Estimates, from a fitted model

# ML-estimated Poissons ratio; ML-estimated formation enthalpy [eV atom⁻¹]; ML-estimated bulk modulus [GPa]
TiInSnN is 0.32 -0.66 99
Mn3Ru5 is 0.27 -0.06 212
NbC0.8721Ge0.0969 is 0.23 -0.69 256
Hg5Pd is 0.38 -0.12 49.1
TiN0.735P0.245 is 0.23 -1.6 237
Cu6Co5 (space group C2/c) is 0.32 0.06 154
Ag2Te0.98Se0.02 is 0.39 -0.12 60
Ta2S2O11 is 0.27 -2.2 54
FeCoCu2 is 0.33 0.06 146
Mn2AlRe2 is 0.27 -0.16 226
Ca2Tm2Ti3P2O16 is 0.29 -3.3 124
Rh2GeN (space group P63/mmc) is 0.32 -0.29 209
Y3BTe2O is 0.25 -1.8 70
Sb0.95As1.05 is 0.23 -0.06 45.5